Machine-learning estimates, not calculations

When an interstitial N atom immediately neighbouring one N atom in an interstitial position in monoclinic HfO2 is calculated with ML-estimated HSE06 (remark: shallow levels aren't counted), the transition level above valence band (+2/0) is 2.35 eV.